{"compound": "monolayer PbI2 on HfTe2", "method": "ML-r2SCAN+rVV10", "work of adhesion W_adh for rigid separation [J/m²]": 0.20}